| formula | theory | remark | valence band step from the substrate to the film [eV] |
|---|---|---|---|
| monoclinic SrNb2O6(010) on cubic Si(100), fit 4 | ML-r2SCAN+rVV10 with HSE06 band edges | - | -3.7 |
| orthorhombic PbO(100) on hexagonal AlN(11-20) | ML-r2SCAN+rVV10 with HSE06 band edges | - | 0.5 |
| Fm-3m SrO(100) on I-42d SiO2(110) | ML-r2SCAN+rVV10 with HSE06 band edges | - | 2.5 |
| α-GaGeTe(0001) on cubic Ge(110), fit 2 | ML-r2SCAN+rVV10 with HSE06 band edges | - | -0.3 |
| monoclinic Te2O5(001) on cubic RbCaF3(100) | ML-r2SCAN+rVV10 with HSE06 band edges | - | 1.2 |
| orthorhombic ScAlN2(010) [wurtzite (10-10)] on CdSb-type ZnAs(010) | ML-r2SCAN+rVV10 with HSE06 band edges | - | -1.8 |
| P63mc BeO(11-20) on F-43m InP(110), fit 2 | ML-r2SCAN+rVV10 with HSE06 band edges | - | -3.2 |
| orthorhombic AlO2H(100) on orthorhombic Ta3N5(001) | ML-r2SCAN+rVV10 with HSE06 band edges | - | -3.0 |
| orthorhombic BaSiO3(001) on cubic Ge(110) | ML-r2SCAN+rVV10 with HSE06 band edges | - | -4.1 |
| Fm-3m K2Se(110) on P4/nmm CaHI(001) | ML-r2SCAN+rVV10 with HSE06 band edges | - | 1.9 |
| cubic ZrO2(110) on β-K2SO4(010) | ML-r2SCAN+rVV10 with HSE06 band edges | - | 1.5 |
| fluorite CaF2(110) on rhombohedral KErTe2(10-14) | ML-r2SCAN+rVV10 with HSE06 band edges | 4f levels left out | -6.0 |
| Fm-3m Rb2O(110) on F-43m TiNiSn(110) | ML-r2SCAN+rVV10 with HSE06 band edges | - | -1.9 |
| cubic AgCl(100) on perovskite YScO3(001) | ML-r2SCAN+rVV10 with HSE06 band edges | - | -0.1 |
| stannite Ag2ZnSnS4(110) on perovskite NdScO3(100) | ML-r2SCAN+rVV10 with HSE06 band edges | 4f levels left out | 1.7 |
| tetragonal AgTaF6(001) on tetragonal Ca4Sb2O(001) | ML-r2SCAN+rVV10 with HSE06 band edges | - | -4.5 |